Estimated by a model fitted to DFT

According to ML-estimated r2SCAN+rVV10, Pm-3m RuAl(100) on Fd-3m LaRu2(110) has an ideal work of separation of 4.95 J m⁻².
At the ML-estimated r2SCAN+rVV10 level, the Co(0001) [P6_3/mmc]/Ag2F(10-10) [P-3m1] interface shows an ideal work of separation of 1.81 J m⁻².
At the ML-estimated r2SCAN+rVV10 level, the Bi2Ru2O7(111) [Fd-3m]/Y4C5(010) [Pbam] interface shows an ideal work of separation of 3.66 J m⁻².
At the ML-estimated r2SCAN+rVV10 level, the SrO-terminated cubic perovskite-structured SrTiO3(001)/Al(111) interface (remark: this method failed a lab check: a work of adhesion's change between two substrates) shows an ideal work of separation of 1.13 J m⁻².
According to ML-estimated r2SCAN+rVV10, Au(111) on Pd2Si(10−11) (Fe2P structure) (remark: this method has passed no lab check, and failed one on pairs that react) has an ideal work of separation of 2.27 J m⁻².
At the ML-estimated r2SCAN+rVV10 level, the SiO2(101) [P4_12_12]/SrCaSn(001) [Pnma] interface shows an ideal work of separation of 2.43 J m⁻².
According to ML-estimated r2SCAN+rVV10, the Co2Si(001) [Pnma]/MoSe2(0001) [P6_3/mmc] interface (remark: this method failed a lab check: work of separation) has an ideal work of separation of 0.87 J m⁻².
At the ML-estimated r2SCAN+rVV10 level, the BaAgP(11-20) [P6_3/mmc]/Li3Sb(111) [Fm-3m] interface shows an ideal work of separation of 0.93 J m⁻².